ML-DFT-r2SCAN predicts that Y3Ga9Al2 (Immm) has an intraband plasma frequency of 4.5 eV.